Estimated by a model fitted to DFT

CoAl(100) deposited on TiPtGe(100)
functional: ML-estimated r2SCAN+rVV10
remark: this method failed a lab check: work of separation
ideal work of separation: 4.5 J m⁻²

Ti(10-11) deposited on HoHg(111)
functional: ML-estimated r2SCAN+rVV10
ideal work of separation: 2.9 J m⁻²